* 79.5SiO2-12Li2O-8.4P2O5 glass (mol%): ML-r2SCAN (remark: a learned potential made the glass) low-frequency dielectric constant 4.64
* amorphous As20Sb16S48Se16: ML-r2SCAN (remark: a learned potential made the glass) low-frequency dielectric constant 13.8
* As50Sb10P9Se31 glass: ML-r2SCAN (remark: a learned potential made the glass) low-frequency dielectric constant 17.1
* amorphous Al77Sb23 oxynitride with 28% N: ML-r2SCAN (remark: a learned potential made the glass) low-frequency dielectric constant 12.1
* Ga37Sr13S30Se20 glass: ML-r2SCAN (remark: a learned potential made the glass) low-frequency dielectric constant 12.6
* P22N12H34Si32 glass (ρ = 1.845 g/cm³): ML-r2SCAN (remark: a learned potential made the glass) low-frequency dielectric constant 7.6
* amorphous As31Na17Te35Se17: ML-r2SCAN (remark: a learned potential made the glass) low-frequency dielectric constant 19.7
* amorphous Hf50La39Al11 oxide: ML-r2SCAN (remark: a learned potential made the glass) low-frequency dielectric constant 20.6